Estimates, from a fitted model

# ML-estimated band gap [electron volts]; ML-estimated formation enthalpy [eV/atom]
Ca2MnMgO6 | 1.06, -2.6
Cs3Nb9(MoO8)4 | 1.99, -2.6
Fe2O2.7Se0.3 | 1.29, -1.5
K2PbS2O7 | 4.59, -1.8
Hf0.24Ti0.76S2 | 0.78, -1.5
KPbBrO | 3.13, -1.5
Cs5GaO10W2 | 4.47, -2.3
AgScSe2 | 1.35, -1.2
Ca2NiMoO6 | 1.96, -2.5
Ca3Sr2Ge2N6 | 2.67, -0.9
Cs2NaTmBr6 | 5.60, -2.2
HfGaAgS4 | 1.97, -1.1
EuZnGeSe4 | 2.15, -1.1
FeBr0.09I1.91 | 4.53, -0.42
Cs4Zn3O5 | 3.60, -1.6
CaSF | 2.86, -2.9
Te0.96Se0.04S | 1.41, 0.01
Cs2ZnGe2.6Sn0.4S8 | 3.09, -0.9
Eu3Sb4Te9 | 0.45, -0.79
CsSr2TlB8O15 | 3.74, -2.7
Na3FeNiS4 | 1.00, -0.9
K2Zr0.8Ti0.2Ge3O10 (P212121, No. 19) | 4.32, -2.4
Gd0.42VLu0.58O4 | 3.63, -3.1
C4F0.05H8.95O2N3 | 5.67, -0.31